Machine-learning estimates, not calculations

According to ML-estimated r2SCAN+rVV10, P-43m Cu3TaSe4 (110) on top of C2/c BiO2 (100) has a work of separation of 0.82 J/m².